Predictions of a model fitted to DFT for possibly hypothetical materials (not calculations):

At the ML-r2SCAN with HSE06 band edges level, a substitutional C impurity at the S site in Na2S in Fm-3m, no. 225 (in the growth limit that most favours this defect) (remark: further charges may be stable) shows an E_f(q = -1, E_F = E_VBM) of 6.65 eV. According to ML-r2SCAN with HSE06 band edges, the H interstitial in Cu2TiSe3 in C2/m, no. 12 (in the growth limit that most favours this defect) (remark: further charges may be stable) has an E_f(q = -1, E_F = E_VBM) of 2.60 eV. At the ML-r2SCAN with HSE06 band edges level, As on O's site in TmSrAsO in P-1 (in the growth that favours it most) (remark: further charges may be stable) shows an E_f(q = -1, E_F = E_VBM) of 3.60 eV. At the ML-r2SCAN+rVV10 with HSE06 band edges level, interstitial H in Na2FeF5 in C2/c (in the growth that favours it most) (remark: further charges may be stable) shows an E_f(q = -1, E_F = E_VBM) of 6.23 eV. At the ML-r2SCAN+rVV10 with HSE06 band edges level, a substitutional Mg impurity at the Y site in YAl3Se6 in P21/m, no. 11 (in the growth limit that most favours this defect) (remark: further charges may be stable) shows an E_f(q = -1, E_F = E_VBM) of 1.21 eV. At the ML-r2SCAN+rVV10 with HSE06 band edges level, a substitutional Te impurity at the Br site in PrOBr in P4/nmm, no. 129 (in the growth limit that most favours this defect) (remark: further charges may be stable) shows an E_f(q = -1, E_F = E_VBM) of 3.22 eV. According to ML-r2SCAN+rVV10 with HSE06 band edges, a substitutional C impurity at the P site in Ba3SnP3 in P21/c, no. 14 (in the growth limit that most favours this defect) (remark: further charges may be stable) has an E_f(q = -1, E_F = E_VBM) of 3.91 eV. At the ML-r2SCAN with HSE06 band edges level, a vacancy on the Ta sublattice in SmTaO4 in C2/c, no. 15 (in the growth limit that most favours this defect) (remark: further charges may be stable) shows an E_f(q = -1, E_F = E_VBM) of 7.44 eV. According to ML-r2SCAN with HSE06 band edges, a P-on-S antisite in HgAlPS in R3m, no. 160 (in the growth limit that most favours this defect) (remark: further charges may be stable) has an E_f(q = -1, E_F = E_VBM) of 1.76 eV. According to ML-r2SCAN+rVV10 with HSE06 band edges, a S-on-Zn antisite in ordered Cd0.5Zn0.5S in I-42d, no. 122 (in the growth limit that most favours this defect) (remark: further charges may be stable) has an E_f(q = -1, E_F = E_VBM) of 4.12 eV. According to ML-r2SCAN with HSE06 band edges, Cl on S's site in CuAlS2 in P-4m2 (in the growth that favours it most) (remark: further charges may be stable) has an E_f(q = -1, E_F = E_VBM) of 4.54 eV. At the ML-r2SCAN+rVV10 with HSE06 band edges level, a substitutional O impurity at the S site in SiS in P63/mmc, no. 194 (in the growth limit that most favours this defect) (remark: further charges may be stable) shows an E_f(q = -1, E_F = E_VBM) of 2.38 eV. According to ML-r2SCAN with HSE06 band edges, a vacancy on the S sublattice in Na2PbUS4 in P2/m, no. 10 (in the growth limit that most favours this defect) (remark: further charges may be stable) has an E_f(q = -1, E_F = E_VBM) of 3.69 eV. At the ML-r2SCAN with HSE06 band edges level, the H interstitial in Sr2ZnN2 in I4/mmm, no. 139 (in the growth limit that most favours this defect) (remark: further charges may be stable) shows an E_f(q = -1, E_F = E_VBM) of 2.40 eV. According to ML-r2SCAN with HSE06 band edges, a vacancy on the K sublattice in Sr3K3AsSi2O14 in P321, no. 150 (in the growth limit that most favours this defect) (remark: further charges may be stable) has an E_f(q = -1, E_F = E_VBM) of 2.69 eV. According to ML-r2SCAN+rVV10 with HSE06 band edges, C on P's site in SiP in Cmc21 (in the growth that favours it most) (remark: further charges may be stable) has an E_f(q = -1, E_F = E_VBM) of 2.77 eV.